Properties predicted by machine learning for materials that may not exist (not calculations)

ML-r2SCAN with HSE06's shift gives amorphous W73Ti27 oxide (remark: a learned potential made the glass; this method failed a lab check) a predicted band gap energy by the Tauc method of 4.01 eV.